crystal; symmetry; functional; result
La2Ru2NGa2; C2/m; ML-r2SCAN; AU 1.5
KLiY2S4; Cmcm; ML-r2SCAN+rVV10; hole effective mass along the c axis 1.0 m₀
trigonal Cd2SeCl2; No. 164; ML-r2SCAN+rVV10; tensile modulus 35 GPa
trigonal Cu3ZnGa3; No. 156; ML-r2SCAN; density of electronic states at εF 0.23 per eV per atom